NbC2O6SeCl5 in Cmc21
functional: ML-r2SCAN+rVV10
B: 11 GPa